Calculated results with some random noise added

When Au migration by the interstitial mechanism in La2O3 (space group P-3m1) (hexagonal, charge +1) is calculated with approximate r2SCAN meta-GGA, the E_mig within the (0 0 1) plane is 1.11 eV. We ran approximate HSE06 hybrid DFT on interstitial Zr diffusion in 3C-silicon carbide (+2 charge state) (remark: If the spin changes on the way, to 2 unpaired electrons, the barrier in r2SCAN could be as low as 1.84 eV) and found that its three-dimensional migration energy is 2.5 eV. We ran approximate r2SCAN meta-GGA on vacancy-mediated Ni diffusion on the W sublattice in tungsten (W) and found that its three-dimensional migration energy is 1.83 eV. We ran approximate r2SCAN meta-GGA on interstitial Cr diffusion in diamond-cubic carbon (neutral) (remark: At the highest saddle the closed shell isn't the lowest electronic state) and found that its three-dimensional migration energy is 2.88 eV. We ran approximate r2SCAN meta-GGA on Si migration by the interstitial mechanism in ZnTe (space group F-43m) (zinc-blende, charge 0) and found that its three-dimensional migration energy is 0.59 eV. When vacancy-mediated Mg diffusion on the Sn sublattice in rutile tin dioxide (-6 charge state) is calculated with approximate r2SCAN meta-GGA (remark: r2SCAN's barrier changed by -0.51 eV from the smaller supercell to the larger, so it may not be converged in the cell's size; The guest and the vacancy have formal charges of one sign, so they may repel, and be kept together only by the definition; In r2SCAN a form with the empty site further from the guest, or the host further rearranged, lies up to 1.0 eV below the lowest compact form; In r2SCAN, at the lowest form, a mostly filled level lies 0.35 eV above the host's conduction edge, so with that method's gap the defect may not hold this charge there), the three-dimensional migration energy is 1.72 eV. We ran approximate r2SCAN meta-GGA on interstitial Br diffusion in hexagonal boron nitride (-1 charge state) and found that its E_mig within the (0 0 1) plane is 0.36 eV. We ran approximate HSE06 hybrid DFT on vanadium migration by the interstitial mechanism in Ge (space group Fd-3m) (diamond-cubic, charge +1, unpaired electrons: 4) and found that its three-dimensional migration energy is 1.18 eV.